| Compound | Symmetry | Method | Estimated band-gap energy [eV] |
|---|---|---|---|
| RbBa2TaO5 | Pccn | ML-HSE | 4.91 |